| formula | space group | theory | result |
|---|---|---|---|
| Cu2CoSO6 | P-1, no. 2 | ML-r2SCAN+U shifted to the HSE06 gap | birefringence at long wavelengths 0.28 |
| magnesium nickel phosphide (Mg2Ni3P) | R-3m, no. 166 | ML-r²SCAN | highest plasma frequency 6.28 eV |
| CuCoSbO4 | Imma, no. 74 | ML-r2SCAN+U | electron mass (along c) 0.42 m_e |
| C28H34N8O4S2 | P-1, no. 2 | ML-r2SCAN+rVV10 shifted to the HSE06 gap | birefringence at long wavelengths 0.35 |